Task: estimate the ML-DFT-HSE06 result for a Ce dopant on a Zn site in S3Sr2Zn in Pnma (remark: further charges may be stable).
Answer: (0/-1) CTL above the VBM 3.4 eV

Task: estimate the ML-r2SCAN with HSE06 band edges result for a Te monovacancy in Al2BiTe4 in P4/nnc (remark: further charges may be stable).
Answer: (0/-1) CTL above the VBM 1.4 eV

Q: What does ML-r2SCAN+rVV10 with HSE06 band edges give for Mg on Ga's site in Tb3CoGaS7 in P63 (remark: further charges may be stable; 4f levels left out)?
A: The (0/-1) CTL above the VBM is 0.4 eV.

Q: What does ML-r2SCAN+rVV10 with HSE06 band edges give for a Si dopant on an As site in As2La in P2_1/c (remark: further charges may be stable)?
A: The (0/-1) CTL above the VBM is 0.1 eV.

Task: estimate the ML-DFT-HSE06 result for Ca vacancy in Ca3SiO in Imma (remark: further charges may be stable).
Answer: (0/-1) CTL above the VBM 0.0 eV

Q: What does ML-PBE0 give for a Mo dopant on a Re site in Ca2CrO12Re2 in Pbcn (remark: further charges may be stable)?
A: The (0/-1) CTL above the VBM is 2.4 eV.

Q: What does ML-DFT-HSE06 give for a C dopant on a N site in β-NaFeO2-type MgN2Sn (remark: further charges may be stable)?
A: The (0/-1) CTL above the VBM is 1.6 eV.

Q: What does ML-DD-RSH-CAM give for K on Ba's site in Ba2TiSiP4 in F222 (remark: further charges may be stable)?
A: The (0/-1) CTL above the VBM is 0.1 eV.